Within ML-PBEsol, Al3OF7 (R3) is found to have a bulk modulus of 84 GPa.